According to ML-DFT (r2SCAN), silver dissolved at low concentration in Ga (elemental gallium) (Fm-3m) has an enthalpy of dissolution of the solute from its elemental form of 0.28 eV. According to ML-hybrid DFT (HSE06), KTiAs2S7 (C2) has a predicted energy band gap of 2.22 eV. According to ML-r²SCAN+rVV10, MgAl2Se4(0001) on top of tetragonal GeO2(110) (remark: this method failed a lab check) has a work per unit area to separate the interface into two free surfaces of 0.29 J/m2. At the ML-r²SCAN+rVV10 level, FrCsRb3Ag4P3 (P2_1/m) shows a bulk modulus B0 of 23.5 GPa.